According to ML-r²SCAN+U shifted to the HSE06 gap, GaCrF5 (C2/c) has a c-axis refractive index at 589 nm of 1.46.